Estimated by a model fitted to DFT

Formula & Method & Remark & Work of separation [J m⁻²] \\
\hline
Pt₂Si(112) [I4/mmm] with a Ta(110) [Im-3m] overlayer & surrogate r2SCAN+rVV10 & - & 4.5 \\
K(100) [Im-3m] with a NbO(100) [Pm-3m] overlayer & surrogate r2SCAN+rVV10 & - & 0.8 \\
Ti₃O(0001) [P-31c] with a MoP(0001) [P-6m2] overlayer & surrogate r2SCAN+rVV10 & - & 5.3 \\
Pnma PtSi(100) on P63/mmc MgMoN2(10-10) & surrogate r2SCAN+rVV10 & this method failed a lab check: work of separation & 2.1 \\
HfB₂(0001) [P6/mmm] with a MoB₂(01-12) [R-3m] overlayer & surrogate r2SCAN+rVV10 & - & 4.6 \\
BaZrO₃(100) [Pm-3m] with a Ni₃Se₂(10-11) [R32] overlayer & surrogate r2SCAN+rVV10 & this method failed a lab check: work of separation & 1 \\
SrTiO₃(100) [Pm-3m] with a RbN₃(001) [I4/mcm] overlayer & surrogate r2SCAN+rVV10 & - & 0.6 \\
KMnF₃(111) [Pm-3m] with a La(0001) [P6₃/mmc] overlayer & surrogate r2SCAN+rVV10 & this method failed a lab check: work of separation & 2.3 \\
Fm-3m K2PtCl6(100) on F-43m AlAs(110) & surrogate r2SCAN+rVV10 & - & 0.3 \\
Ni₃Ge(111) [Pm-3m] with a ZrN(100) [Fm-3m] overlayer & surrogate r2SCAN+rVV10 & - & 2.7 \\
RbHoSe₂(10-11) [R-3m] with an InPO₄(010) [Cmcm] overlayer & surrogate r2SCAN+rVV10 & - & 0.6 \\
BaCu₂O₂(001) [I4₁/amd] with a PdSe₂(001) [Pbca] overlayer & surrogate r2SCAN+rVV10 & - & 0.9 \\
PtIn₂(110) [Fm-3m] with a HfGe₂(010) [Cmcm] overlayer & surrogate r2SCAN+rVV10 & - & 2.1 \\
SrNbO₃(010) [Pnma] with a Pd₃Te₂(010) [Cmcm] overlayer & surrogate r2SCAN+rVV10 & - & 1.7 \\
BAs(111)A [F-43m] with a PbTi₃O₇(101) [P2₁/m] overlayer & surrogate r2SCAN+rVV10 & - & 1.1 \\
ThP(100) [Fm-3m] with a Rh(100) [Fm-3m] overlayer & surrogate r2SCAN+rVV10 & - & 3.9 \\